Estimates, from a fitted model

# ML-estimated linear thermal expansivity [10⁻⁶ K⁻¹]; ML-estimated formation energy [eV/atom]
Fe1.56Mn0.44O0.91: 10.7 -0.96
Ni2InN: 13.3 -0.15
Ba3O13Ru5: 9.8 -1.81
YFe: 12.8 -0.05
CdAg2Se2O6: 18.8 -0.84
Ni0.2Ba0.8O: 14.9 -2.52
SrBe13: 9.8 -0.04
Au(HS)3: 25.7 -0.09
K3Nb2Ag3S8: 24.8 -0.97
Ni6MoAs4O18: 9.1 -1.48
LaAgO2: 4.5 -2.40
OCoSb: 10.7 -0.91
K4Zn12Pr3AsO21: 10.5 -2.14
CeRu3B0.76C0.24: 7.5 -0.41
Ba2P2Ni: 15.9 -1.03
Al0.836Ge0.2Ni0.916Pt0.046: 13.4 -0.57
Zr2Te0.08Se0.92Cr: 10.3 -0.75
hexagonal K2Ni2TeO6 (P63/mcm): 20.2 -1.53
HoPt0.49Zn1.51: 13.9 -0.71
Ag2AlC: 12.9 0.17
Ca4SnGe4: 16.8 -0.60
EuCr0.37Sr0.63O3: 10.2 -3.10
cubic Zr2S7B2 (Fm-3m): 8.6 -1.15
Cr5Ga3: 14.1 -0.10